Estimated by a model fitted to DFT

ML-r²SCAN+rVV10 gives hexagonal TaB2(0001) on trigonal Ti3O(10-11) a work of separation of 6.23 J/m². ML-r²SCAN+rVV10 gives fcc Cu(110) on rhombohedral Ca2AsI(0001) (remark: this method failed a lab check: work of separation) a work of separation of 0.41 J/m². ML-r²SCAN+rVV10 gives cubic LuMg(100) on tetragonal TiAl(001) a work of separation of 2.84 J/m². ML-r²SCAN+rVV10 predicts that the interface between Sr(001) and N-ended Ti3AlN(001) (remark: this method has passed no lab check, and failed one on pairs that react) has a work of separation of 1.11 J/m².